tetragonal Ni2Na3F7 in I4/mmm by ML-r2SCAN+U => bulk modulus 76 GPa
monoclinic Mo3CaO10 in P2_1/c by ML-r2SCANh => predicted band gap 3.6 eV
Zr2Ni on Ge(111) by ML-r2SCAN with HSE06 band edges (remark: this method failed a lab check) => electron barrier 0.5 eV
a-La0.62Al0.25Hf0.13O0.849N0.477 by ML-DFT-r2SCAN (remark: a learned potential made the glass) => static dielectric constant 23
orthorhombic Y2Te2S in Ibam, (010) surface plane by an ML model of the study of adsorption in HSE06 (starting from r2SCAN+rVV10's structures) => adsorption energy of H by HSE06 0.9 eV
amorphous 78.8ZrO2-21.2P2O5 (mol%) by ML-r2SCAN+rVV10 (remark: a learned potential made the glass) => formation energy -3.2 eV/atom
tetragonal calcium hafnium oxide in P4/mbm, (001) surface plane by ML-DFT-r2SCAN => ionization potential 5.5 eV
tetragonal magnesium ditantalate in P4_2/mnm, N incorporated on the O sublattice by ML-r2SCAN with HSE06 band edges (remark: further charges may be stable) => transition level above valence band (0/-1) 1.5 eV
W51Zr22Sr15Ta12 amorphous alloy by ML-DFT-r2SCAN (remark: a learned potential made the glass; the modulus is about 15% above a fully relaxed glass's) => Young's modulus 73 GPa
amorphous 38.3Al2O3-49.6SiO2-12P2O5 (mol%) by ML-r2SCAN+rVV10 (remark: a learned potential made the glass) => density 2.6 g/cm³
orthorhombic CdSr3O4 in Pmmn, (011) surface plane by ML-r2SCAN+rVV10 => ionization potential 3.9 eV
VPdS5 in bilayer form by ML-r2SCAN+rVV10 (remark: this method failed a lab check) => work of separation 0.36 J/m²
Ca2Sn2Bi in P4/mbm by ML-r2SCAN+rVV10 => predicted band gap 0.0 eV
Sc2Ti3P6 in C2/m, neutral P vacancy, P-rich by ML-DFT-r2SCAN => defect formation energy 2.0 eV
I4/mmm BaO2(001)/Pnma PtSi(011) stack, fit 2 by ML-r2SCAN+rVV10 (remark: this method failed a lab check) => work of separation 2.3 J/m²
Ti3Ir/a-HfSiO4 interface by ML-DFT-r2SCAN (remark: a learned potential made the glass; this method failed a lab check) => effective work function 3.9 eV
Pnma NiGe(101) deposited on Fm-3m BaSe(100) by ML-r2SCAN+rVV10 with HSE06 band edges (remark: this method failed a lab check) => electron barrier 0.8 eV
orthorhombic Co5Ta3 in Cmmm by ML-DFT-r2SCAN => predicted band gap 0.0 eV
Ti2Pd3 on H-terminated diamond(100) by ML-r2SCAN with HSE06 band edges (remark: this method failed a lab check) => electron barrier 4.7 eV
Fm-3m Rh(110) deposited on P2_1/m V2O5(001) by ML-r2SCAN+rVV10 with HSE06 band edges (remark: this method failed a lab check) => electron barrier 0.3 eV
trigonal Pt2YBaP2 in P-3m1 by ML-DFT-r2SCAN => shear modulus 47 GPa
amorphous As21Ge14Sb7S58 by ML-r2SCAN+D3 (remark: a learned potential made the glass) => formation energy -0.2 eV/atom
tetragonal PdCu3Ga4Tm4 in I4mm by ML-DFT-r2SCAN => shear modulus 48 GPa
α-elemental chromium, isolated Ru solute atom by ML-DFT-r2SCAN => heat of solution from its element 0.4 eV